# Machine-learning estimates for known or invented materials (not simulated directly)

ML-r2SCAN+rVV10 predicts that double-layer NbOBr₂ (remark: this method failed a lab check) has an ideal work of separation of 0.226 J m⁻².

ML-r2SCAN+rVV10 predicts that bilayer SiPSe3 (remark: this method failed a lab check) has an ideal work of separation of 0.248 J m⁻².

ML-r2SCAN+rVV10 predicts that double-layer CrAsSe₃ (remark: this method failed a lab check) has an ideal work of separation of 0.307 J m⁻².

ML-r2SCAN+rVV10 gives double-layer FeZrTe₄ (remark: this method failed a lab check) an ideal work of separation of 0.362 J m⁻².

ML-r2SCAN+rVV10 predicts that double-layer NaBr(H₂O)₂ (remark: this method failed a lab check) has an ideal work of separation of 0.389 J m⁻².

ML-r2SCAN+rVV10 predicts that bilayer PbP2Te4 (remark: this method failed a lab check) has an ideal work of separation of 0.329 J m⁻².

ML-r2SCAN+rVV10 gives double-layer ZrI₂ (remark: this method failed a lab check) an ideal work of separation of 0.250 J m⁻².

ML-r2SCAN+rVV10 gives bilayer Ag2SeO3 (remark: this method failed a lab check) an ideal work of separation of 0.452 J m⁻².

ML-r2SCAN+rVV10 gives bilayer MnPS3 (remark: this method failed a lab check) an ideal work of separation of 0.247 J m⁻².

ML-r2SCAN+rVV10 predicts that double-layer HfS₂ (remark: this method failed a lab check) has an ideal work of separation of 0.273 J m⁻².

ML-r2SCAN+rVV10 gives bilayer V2Te3 (remark: this method failed a lab check) an ideal work of separation of 0.343 J m⁻².

ML-r2SCAN+rVV10 predicts that double-layer YbPS₄ (remark: this method failed a lab check) has an ideal work of separation of 0.249 J m⁻².

ML-r2SCAN+rVV10 predicts that double-layer BaPSe₃ (remark: this method failed a lab check) has an ideal work of separation of 0.252 J m⁻².

ML-r2SCAN+rVV10 gives bilayer FeSeO3 (remark: this method failed a lab check) an ideal work of separation of 0.364 J m⁻².

ML-r2SCAN+rVV10 gives double-layer Ca₂CdO₂Br₂ (remark: this method failed a lab check) an ideal work of separation of 0.291 J m⁻².

ML-r2SCAN+rVV10 gives double-layer InGaP₂Cl₆ (remark: this method failed a lab check) an ideal work of separation of 0.189 J m⁻².

ML-r2SCAN+rVV10 predicts that double-layer TaPd₂Te₂ (remark: this method failed a lab check) has an ideal work of separation of 0.374 J m⁻².

ML-r2SCAN+rVV10 gives double-layer TaS₃ (remark: this method failed a lab check) an ideal work of separation of 0.345 J m⁻².

ML-r2SCAN+rVV10 gives double-layer YFe₂Se₆ (remark: this method failed a lab check) an ideal work of separation of 0.389 J m⁻².

ML-r2SCAN+rVV10 gives bilayer LiZr2O4(OH) (remark: this method failed a lab check) an ideal work of separation of 0.477 J m⁻².

ML-r2SCAN+rVV10 predicts that double-layer Cr₃Se₄ (remark: this method failed a lab check) has an ideal work of separation of 0.368 J m⁻².

ML-r2SCAN+rVV10 predicts that bilayer CdInCl4 (remark: this method failed a lab check) has an ideal work of separation of 0.202 J m⁻².

ML-r2SCAN+rVV10 predicts that bilayer NbMoSe4 (remark: this method failed a lab check) has an ideal work of separation of 0.373 J m⁻².

ML-r2SCAN+rVV10 predicts that bilayer CoSe (remark: this method failed a lab check) has an ideal work of separation of 0.380 J m⁻².

ML-r2SCAN+rVV10 gives bilayer Al₂Hf₂O₅(OH)₄ (space group 1) (remark: this method failed a lab check) an ideal work of separation of 0.659 J m⁻².

ML-r2SCAN+rVV10 gives bilayer CrSbSe3 (remark: this method failed a lab check) an ideal work of separation of 0.314 J m⁻².

ML-r2SCAN+rVV10 gives bilayer Ta2CuSe4 (remark: this method failed a lab check) an ideal work of separation of 0.390 J m⁻².

ML-r2SCAN+rVV10 gives double-layer NbReTe₄ (remark: this method failed a lab check) an ideal work of separation of 0.347 J m⁻².

ML-r2SCAN+rVV10 gives double-layer AlSiTe₃ (remark: this method failed a lab check) an ideal work of separation of 0.246 J m⁻².

ML-r2SCAN+rVV10 predicts that double-layer Cu₂MoS₄ (remark: this method failed a lab check) has an ideal work of separation of 0.280 J m⁻².

ML-r2SCAN+rVV10 predicts that double-layer NiGeSe (remark: this method failed a lab check) has an ideal work of separation of 0.459 J m⁻².

ML-r2SCAN+rVV10 predicts that bilayer Pt2Te5 (remark: this method failed a lab check) has an ideal work of separation of 0.565 J m⁻².